ML-DFT-r2SCAN gives La4MnOTe6 [P-421m] an electron effective mass of 1.01 m_e.